Note: every value here is a machine-learned estimate of the named method's result; none was calculated or measured. Some random noise has been added.

The estimated r2SCAN+rVV10 value of the relaxed adhesion energy (work per area to split the interface, minimized over which surface keeps the impurity) for the Os(0001)/fluorite-type CaF2(111) junction incorporating 10.1 atoms of S per square nanometre (remark: this method failed a lab check: a work of adhesion's change between two substrates) is 0.4 J/m2.
The interfacial work of separation (both surfaces relaxed, impurity retained by the one that binds it more strongly) for the Sc(0001)/MgAl2O4(001) (spinel structure) interface with H at a coverage of 1.50 ML (remark: not checked against measurements), according to estimated r2SCAN, is 0.57 J/m2.
Estimated r2SCAN+rVV10 predicts the relaxed separation energy per unit area for W(110)/TaN-ended Ta2N(10-11) (ε-Fe2N structure) with 1.1e15 O atoms per square centimetre between film and substrate (remark: this method has passed no lab check, and failed one on pairs that react) to be about 2.3 J/m2.
We consider Pb(001) bonded to MnP-type NiSi(111) with 4.4e14 N atoms per square centimetre in between (remark: not checked against measurements), for which the estimated r2SCAN interfacial work of separation (both surfaces relaxed, impurity retained by the one that binds it more strongly) is 0.6 J/m2.
For an overlayer of Ag(111) on HfO2(111) (baddeleyite structure) with an amount of Al equivalent to 0.14 ML at the buried interface (remark: not checked against measurements), the separation energy per unit area (after relaxation, impurity kept on the side that minimizes the energy) at the estimated r2SCAN level of theory is about 0.6 J/m².
In this work, the relaxed work of adhesion for Al3Sc(111)/Al-ended 211 MAX-type V2AlC(0001) with F at an areal density of 11.8 nm^-2 between film and substrate (remark: this method has passed no lab check, and failed one on pairs that react) at the estimated r2SCAN+rVV10 level is about 0.9 J/m2.
For the W(110)/CaZrO3(001) (orthorhombic perovskite structure) stack with F at a coverage of 2/3 ML between the layers (remark: not checked against measurements), the relaxed work of separation (impurity left on the energetically preferred surface) at the estimated r2SCAN level of theory is 1.74 J/m².
The relaxed work of separation obtained with estimated r2SCAN+rVV10 for Si-ended V3Si(111) (A15 structure) covered first with Cl at a dose of 3.5e14 cm^-2 and then with Ag(111) (remark: this method has passed no lab check, and failed one on pairs that react) is 0.7 J/m².
In estimated r2SCAN, the relaxed work of separation (cost per unit area of detaching the film, with the impurity on the more favourable face) associated with the V(110)/fluorite-type NiSi2(110) junction incorporating Ti at a dose of 2.4e14 cm^-2 (remark: not checked against measurements) is about 3.4 J/m2.
With estimated r2SCAN+rVV10, the work of separation (relaxed separated slabs minus the joined interface, per unit area, with the impurity on its preferred side) for In(101) on TaN-ended ε-Fe2N-type Ta2N(11-21) with B at an areal density of 9.8 nm^-2 trapped beneath the film (remark: this method has passed no lab check, and failed one on pairs that react) is 2.0 J/m².
The short answer is that the estimated r2SCAN relaxed film-substrate work of separation for the Zn(0001)/C-ended WC(0001) (tungsten carbide structure) junction incorporating 1/4 ML of H (remark: not checked against measurements) is 2.4 J/m2.
